{"compound": "KMg4P3", "space_group": "P4/mmm", "method": "ML-r2SCAN+rVV10 shifted to the HSE06 gap", "refractive index for 589 nm light polarised parallel to the c-axis": 2.77}
{"compound": "La3RhGa", "space_group": "C2/m", "method": "ML-r²SCAN", "12 component of the elastic stiffness tensor in Voigt notation [GPa]": 36}